Predictions of a model fitted to DFT for materials that may not exist (not calculations):

compound; method; barrier height Φ_Bn [eV]
YF3(111)/Mo(110) interface; ML-r2SCAN+rVV10 with HSE06 band edges; 3.65
KCl(110)/W(110) interface; ML-r2SCAN+rVV10 with HSE06 band edges; 2.09
Cu(111) on BeO(11−20) (wurtzite structure); ML-r2SCAN+rVV10 with HSE06 band edges; 5.15
Ag(111) on Ga2O3(100) (β-gallia structure); ML-r2SCAN+rVV10 with HSE06 band edges; 0.50
β-silicon nitride-type Si3N4(0001)/Pd(111) interface; ML-r2SCAN+rVV10 with HSE06 band edges; 4.22
MgTiO3(0001)/CuPd(110) interface; ML-r2SCAN+rVV10 with HSE06 band edges; 2.39
La2SiO5(100)/Os(0001) interface; ML-r2SCAN+rVV10 with HSE06 band edges; 3.06
MgTiO3(10−14)/Pt(111) interface; ML-r2SCAN+rVV10 with HSE06 band edges; 1.90
LaInO3(010)/Nb(110) interface; ML-r2SCAN+rVV10 with HSE06 band edges; 0.99
Mo(110) on HfGeO4(001) (scheelite structure); ML-r2SCAN+rVV10 with HSE06 band edges; 1.95
KBr(110)/Zr(0001) interface; ML-r2SCAN+rVV10 with HSE06 band edges; 1.11
InTaO4(010)/Cd(0001) interface; ML-r2SCAN+rVV10 with HSE06 band edges; 1.85